Mn2Pd3Pt4 in C2/m, No. 12 | ML-r2SCAN | formation energy -0.4 eV/atom
CaGa2B2S7 in P21/m | ML-r2SCAN | electronic part of the relative permittivity (εel) 5.2